# Values estimated by a neural network (not calculations)

ML-RPBE predicts that the (1 1 1) CrIr7 surface (Fm-3m, no. 225) has a S adsorption energy (RPBE) of -2.0 eV. ML-r2SCAN+rVV10 on a learned potential's paths predicts that diffusion of interstitial Ag in AgAl3Sb2Te2 (P-1, no. 2) (ion charge: 1, path: the easiest) has an activation energy for migration of 0.2 eV. ML-r2SCAN predicts that TbAgS2 (I41md, no. 109) has a hole mass of 0.6 m₀. ML-r2SCAN gives La3Cu2Ga4 (C2/m, no. 12) a bulk modulus of 68 GPa. ML-r2SCAN predicts that Ca2AlNi2SnO10 (I-4m2, no. 119) has a modulus of rigidity of 58 GPa. ML-r2SCAN predicts that KLiZnNi3O5 (C2/m, no. 12) has a predicted VBM–CBM gap of 2.3 eV. ML-r2SCAN predicts that Ca2Mg2Pd (Fmmm) has an intrinsic resistivity at 300 K of 14 μΩ·cm. ML-r2SCAN gives V6PdSi (Pm-3, no. 200) a bulk modulus of 194 GPa.